Machine-learning estimates for known or invented materials

With ML-r²SCAN+rVV10, we obtain for amorphous Ga91Fe9 oxide (remark: a learned potential made the glass) a mass density (ρ) of 5.23 g/cm³. Calculations on PbLa3O2 in I4/mmm with ML-r2SCAN yield a bulk resistivity at room temperature of 49 uOhm cm. With ML-r2SCAN, we obtain for MnCrBC in Cmcm, No. 63 a bulk modulus B of 239 GPa. Calculations on MgK<sub>2</sub>Br<sub>4</sub> in I4/mmm, No. 139 with ML-HSE06 yield a clamped-ion dielectric permittivity ε(∞) of 2.79. With ML-r2SCAN, we obtain for Al<sub>4</sub>Y<sub>2</sub>Ca<sub>6</sub>O<sub>15</sub> in C2, No. 5 an isotope-pure κ<sub>ph</sub> at T = 300 K, averaged over directions (BTE, r2SCAN) of 1.44 W m-1 K-1. Calculations on 2L-CdBr<sub>2</sub> with ML-r²SCAN+rVV10 (remark: this method failed a lab check) yield an interfacial work of separation of 0.185 J/m^2. Calculations on amorphous aluminum tungsten oxide (Al<sub>0.68</sub>W<sub>0.32</sub>O<sub>1.98</sub>) with ML-r²SCAN+rVV10 (remark: a learned potential made the glass) yield a mass density (ρ) of 4.60 g/cm³. Calculations on a dilute Si solute in Au in Fm-3m with ML-r2SCAN yield an enthalpy of dissolution of the solute from its elemental form of 0.98 eV. Calculations on Ga<sub>2</sub>TcBa in Pmmn, No. 59 with ML-r2SCAN yield a bulk modulus B of 51.4 GPa. With ML-PBE0, we obtain for Zn<sub>2</sub>InO<sub>5</sub>B in P-1, No. 2 a low-frequency dielectric constant of 9.7. With ML-r2SCAN, we obtain for Au<sub>7</sub>Ca<sub>2</sub>Ge in P-4m2, No. 115 a predicted E<sub>gap</sub> of 0.00 eV. With ML-r²SCAN+rVV10, we obtain for Tl<sub>3</sub>Ba<sub>2</sub>CsSe<sub>4</sub> in C2/m, No. 12 a conduction-band effective mass of 0.53 m0. Calculations on Ag<sub>3</sub>BaSb<sub>2</sub> in C2/m, No. 12 with ML-r²SCAN+rVV10 yield a predicted E<sub>gap</sub> of 0.00 eV. Calculations on a neutral O vacancy in AmIn7GaH2ClO14 in P-1 (O-rich) with ML-r2SCAN yield a ΔE<sub>f</sub> of 3.00 eV. With ML-r2SCAN, we obtain for MnAgZn2 in Fm-3m a predicted E<sub>gap</sub> of 0.00 eV. Calculations on MgBe6Zn3Sn2S12 in C2/c with ML-r²SCAN and r²SCAN+rVV10 yield a clamped-ion dielectric permittivity ε(∞) of 6.27. With ML-r²SCAN+rVV10 with HSE06 band edges, we obtain for a hexagonal NbN(10-10)/δ-UO<sub>3</sub>(100) Schottky contact (remark: this method failed a lab check) an E<sub>c</sub> − E<sub>F</sub> at the interface of 0.49 eV. With ML-r²SCAN+D4, we obtain for CrO<sub>3</sub> in P2<sub>1</sub>/m, No. 11 an isotope-pure κ<sub>ph</sub> at T = 300 K, averaged over directions (BTE, r2SCAN) of 4.6 W m-1 K-1. With ML-r2SCAN, we obtain for the (11-20) surface of ScTi2B2N2 in P-3m1 an electron work function of 3.53 eV. With ML-r²SCAN+rVV10, we obtain for Sn(100) on top of antifluorite-type Na<sub>2</sub>O(111) (remark: this method failed a lab check) an ideal work of separation (W<sub>sep</sub>) of 0.45 J/m^2. With ML-r2SCAN, we obtain for crystalline W<sub>3</sub>Ta on top of SiO<sub>2</sub> (remark: a learned potential made the glass; this method failed a lab check) an effective workfunction Φ<sub>eff</sub> of 4.24 eV. Calculations on AgCaO<sub>2</sub> in Cmmm, No. 65 with ML-r2SCAN yield a formation energy per atom of -1.66 eV atom⁻¹. With ML-r2SCAN, we obtain for La6Hf8Sc18C7N21 in P4/mmm a formation energy per atom of -1.64 eV atom⁻¹. With ML-r²SCAN+rVV10, we obtain for AlB2-type YSi<sub>2</sub>(10-10) grown on orthorhombic Ru<sub>2</sub>Si(001) (remark: this method failed a lab check) a separation work of 3.70 J/m^2. With ML-r2SCAN, we obtain for Au<sub>5</sub>Ag<sub>2</sub>Ge<sub>2</sub> in P-1, No. 2 a bulk resistivity at room temperature of 25.7 uOhm cm. Calculations on Hf<sub>3</sub>W on top of HfSiO<sub>4</sub> with ML-r2SCAN (remark: a learned potential made the glass; this method failed a lab check) yield an effective workfunction Φ<sub>eff</sub> of 3.91 eV. With ML-r2SCAN, we obtain for a dilute solid solution of tin in Nb an enthalpy of dissolution of the solute from its elemental form of -0.80 eV. With ML-r2SCAN, we obtain for Mo4CsSnB2 in P-6m2 a plasma energy ħω_p of 3.88 eV. Calculations on YH<sub>32</sub>C<sub>29</sub>N<sub>7</sub> in I4/mmm, No. 139 with ML-r²SCAN+rVV10 yield an effective mass of holes of 4.6 m0. With ML-r2SCAN, we obtain for the (100) surface of FeCoSi in C2/m a surface energy σ of 1.90 J/m^2. Calculations on rhombohedral RbNdSe<sub>2</sub>(0001) grown on tetragonal CdZnTe<sub>2</sub>(112) [zincblende (110)] with ML-r²SCAN+rVV10 (remark: this method failed a lab check) yield a separation work of 0.18 J/m^2. Calculations on bilayer SiSb2Te4 with ML-r²SCAN+rVV10 (remark: this method failed a lab check) yield an interfacial work of separation of 0.329 J/m^2.